These calculated values have been blurred a little, so none is exact.

Next is the In0.5Al0.5As-on-InP(001) heterointerface, where approximate HSE06 puts the valence-band edge of In0.5Al0.5As above that of InP at 0.46 eV.
Modelling the nitrogen-carbon pair (N_O–C_Al) in α-Al2O3 (remark: C_Al–N_O(-6) can rearrange into a lower defect; C_Al–N_O(-6) has rearranged away from the named sites; some electrons of C_Al–N_O(-6) may be the host's own; C_Al–N_O(-6) may not be converged; the host may rearrange around C_Al–N_O(-6)) with approximate HSE06, one finds that the metastable (5−/6−) level's depth below the conduction band minimum is about 0.45 eV.
For Fe solute in Ni at 600 K, the grain-boundary segregation free energy ΔG_seg expected from approximate r2SCAN is about 0.2 eV.
Here the binding energy of the complex for neutral pair from neutral constituents (positive if bound) for C on Al's site next to Y on Al's site in alpha-Al2O3 (R-3c) is given by approximate HSE06 as about 0.25 eV.
